Estimates, from a fitted model

Columns: ML-estimated ionization potential [eV]; ML-estimated shear modulus μ [gigapascals]
I2O7 = 9.4 23.7
BaSnH4O5 = 6.5 23.9